{"formula": "tetragonal Cu₂BeGeS₄", "sg": "I-4", "xc": "ML-HSE06", "formation enthalpy [eV atom⁻¹]": -0.64}
{"formula": "glassy 39.4Al₂O₃·48.5SiO₂·12.1Nb₂O₅", "xc": "ML-r2SCAN+rVV10", "remark": "a learned potential made the glass", "material density [g/cm^3]": 3.10}
{"formula": "Pt₃Sn(111)/CoSi(110) (FeSi structure)", "xc": "ML-r2SCAN+rVV10", "remark": "this method failed a lab check", "work of separation [J/m2]": 3.06}
{"formula": "orthorhombic YPd₅As₂", "sg": "Immm", "xc": "ML-r2SCAN", "plasma frequency [eV]": 3.26}